# Values estimated by a neural network for real and hypothetical materials

ML-r2SCAN+rVV10 with HSE06 band edges gives a magnesium-for-aluminum substitution (Mg_{Al}) in chalcopyrite LiAlTe₂ (remark: further charges may be stable) a (0/−1) acceptor level above the valence band of 0.5 eV. ML-HSE06 gives a tungsten-for-antimony substitution (W_{Sb}) in Sr₃Al₃Zr₂SbO₁₄ (P2/m, monoclinic) (remark: further charges may be stable) a (0/−1) acceptor level above the valence band of 4.8 eV. ML-HSE06 gives a vacancy on the fluorine sublattice (V_{F}) in ZnAu₂F₈ (P2₁/c, monoclinic) (remark: further charges may be stable) a (0/−1) acceptor level above the valence band of 3.9 eV. ML-HSE06 predicts that a thallium-on-gold antisite defect (Tl_{Au}) in TlAu₃S₂ (Ima2, orthorhombic) (remark: further charges may be stable) has a (0/−1) acceptor level above the valence band of 1.4 eV. ML-HSE06 gives a tin-for-zinc substitution (Sn_{Zn}) in CaZnSe₂ (P4̄m2, tetragonal) (remark: further charges may be stable) a (0/−1) acceptor level above the valence band of 2.6 eV. ML-r2SCAN with HSE06 band edges predicts that a silver self-interstitial (Agᵢ) in AgPr₃O₂(PO₄)₂ (P1, triclinic) (remark: further charges may be stable; 4f levels left out) has a (0/−1) acceptor level above the valence band of 3.0 eV. ML-r2SCAN with HSE06 band edges predicts that a silicon-for-boron substitution (Si_{B}) in BPO₄ (I4̄, tetragonal) (remark: further charges may be stable) has a (0/−1) acceptor level above the valence band of 7.1 eV. ML-r2SCAN+rVV10 with HSE06 band edges predicts that O on Cl's site in AuCl (I41/amd) (remark: further charges may be stable) has a (0/−1) acceptor level above the valence band of 1.0 eV. ML-r2SCAN+rVV10 with HSE06 band edges gives a vanadium-for-terbium substitution in CsTbZnSe₃ (Cmcm, orthorhombic) (remark: further charges may be stable; 4f levels left out) a (0/−1) acceptor level above the valence band of 1.7 eV. ML-r2SCAN with HSE06 band edges gives an interstitial hydrogen atom (Hᵢ) in Ca(N₃)₂ (Fddd, orthorhombic) (remark: further charges may be stable) a (0/−1) acceptor level above the valence band of 2.9 eV. ML-HSE06 gives a vacancy on the sulfur sublattice (V_{S}) in NiGa₂AsS₂ (I4̄m2, tetragonal) (remark: further charges may be stable) a (0/−1) acceptor level above the valence band of 0.7 eV. ML-HSE06 gives Sn on As's site in NaMnAs (P4/nmm) (remark: further charges may be stable) a (0/−1) acceptor level above the valence band of 0.5 eV.